Surrogate-model predictions

orthorhombic LiC(011) covered by α-Ti2Se(100) | surrogate r2SCAN+rVV10 (remark: this method failed a lab check: work of separation) | work of separation per unit area 1.4 J/m²
tetragonal TaO2(100) covered by orthorhombic TaNi3(100) | surrogate r2SCAN+rVV10 | work of separation per unit area 2.59 J/m²
Fd-3m ZrW2(110) on I4/mmm Sr2ZnN2(001) | surrogate r2SCAN+rVV10 (remark: this method failed a lab check: work of separation) | work of separation per unit area 2.72 J/m²
monoclinic NdSe2(100) covered by orthorhombic BiInO3(110) | surrogate r2SCAN+rVV10 | work of separation per unit area 0.84 J/m²
cubic BN(111)B covered by B2 YAg(111) | surrogate r2SCAN+rVV10 (remark: this method failed a lab check: work of separation) | work of separation per unit area 3.59 J/m²
tetragonal Nb5Se4(100) covered by bcc Nb(100) | surrogate r2SCAN+rVV10 | work of separation per unit area 2.66 J/m²
P6/mmm AlB2(0001) on Pnma ThSe2(001) | surrogate r2SCAN+rVV10 (remark: this method failed a lab check: work of separation) | work of separation per unit area 1.02 J/m²
orthorhombic CoB(110) covered by fcc Au(100) | surrogate r2SCAN+rVV10 | work of separation per unit area 2.94 J/m²
Os(0001) deposited on Pb-terminated PbTiO3(100) | surrogate r2SCAN+rVV10 (remark: this method failed a lab check: a work of adhesion's change between two substrates) | interface separation energy 1.07 J/m²
cubic RuGe(100) covered by AlB2-type ThNi2(0001) | surrogate r2SCAN+rVV10 (remark: this method failed a lab check: work of separation) | work of separation per unit area 3.64 J/m²
fcc Co(110) covered by cubic FeNi3(110) | surrogate r2SCAN+rVV10 | work of separation per unit area 6.44 J/m²
Li(110) on Al-ended Ti3AlC2(0001) (312 MAX structure) | surrogate r2SCAN+rVV10 (remark: this method has passed no lab check, and failed one on pairs that react) | interface separation energy 1.73 J/m²
half-Heusler YNiSb(100) covered by half-Heusler TmNiSb(110) | surrogate r2SCAN+rVV10 | work of separation per unit area 2.13 J/m²
P21/c Co2Al9(011) on Pm-3m CoAl(100) | surrogate r2SCAN+rVV10 | work of separation per unit area 5.75 J/m²
orthorhombic MoO3(100) covered by thortveitite-type Lu2Si2O7(110) | surrogate r2SCAN+rVV10 | work of separation per unit area 0.45 J/m²
Pt(111) deposited on SrVO3(110) | surrogate r2SCAN+rVV10 (remark: this method has passed no lab check, and failed one on pairs that react) | interface separation energy 1.3 J/m²
cubic ScSe(100) covered by tetragonal Y2BiO2(101) | surrogate r2SCAN+rVV10 | work of separation per unit area 0.67 J/m²
P42/mnm CrO2(110) on P42/nmc ZrO2(100) | surrogate r2SCAN+rVV10 (remark: this method failed a lab check: work of separation) | work of separation per unit area 1.38 J/m²
cubic Ge(110) covered by hexagonal PbI2(0001) [4H polytype] | surrogate r2SCAN+rVV10 | work of separation per unit area 0.27 J/m²
hexagonal WB2(0001) covered by orthorhombic Ru2Si(010) | surrogate r2SCAN+rVV10 | work of separation per unit area 5.74 J/m²
P4/nmm ZrSiS(001) on I4/mmm K2MgH4(001) | surrogate r2SCAN+rVV10 (remark: this method failed a lab check: work of separation) | work of separation per unit area 0.32 J/m²
hexagonal Nb4AlC3(0001) covered by cubic MgPd(110) | surrogate r2SCAN+rVV10 | work of separation per unit area 3.27 J/m²
tetragonal Ca2ZnN2(110) covered by orthorhombic ZrSi(001) | surrogate r2SCAN+rVV10 (remark: this method failed a lab check: work of separation) | work of separation per unit area 1.77 J/m²
tetragonal Ga2Te5(121) covered by L12 ThRh3(100) | surrogate r2SCAN+rVV10 (remark: this method failed a lab check: work of separation) | work of separation per unit area 3.09 J/m²
tetragonal CuGaTe2(110) covered by orthorhombic Zn2SnO4(010) [spinel (110)] | surrogate r2SCAN+rVV10 | work of separation per unit area 1.17 J/m²
F-43m GaAs(100) on Cmc21 Bi2SiO5(110) | surrogate r2SCAN+rVV10 | work of separation per unit area 0.81 J/m²
TiAl(101) deposited on N-terminated Ta2N(0001) | surrogate r2SCAN+rVV10 (remark: this method has passed no lab check, and failed one on pairs that react) | interface separation energy 3.73 J/m²
chalcopyrite AgGaTe2(110) covered by hexagonal SrAg5(10-10) | surrogate r2SCAN+rVV10 (remark: this method failed a lab check: work of separation) | work of separation per unit area 1.28 J/m²
Pm-3m LiTl(111) on Fm-3m YH2(111) | surrogate r2SCAN+rVV10 | work of separation per unit area 1.07 J/m²
orthorhombic BaH2(001) covered by α-Al(100) | surrogate r2SCAN+rVV10 (remark: this method failed a lab check: work of separation) | work of separation per unit area 0.56 J/m²
cubic TmAu(100) covered by cubic Mo3Ga(111) | surrogate r2SCAN+rVV10 | work of separation per unit area 3.51 J/m²
Fd-3m MgAl2O4(100) on Fd-3m Si(110) | surrogate r2SCAN+rVV10 | work of separation per unit area 2.37 J/m²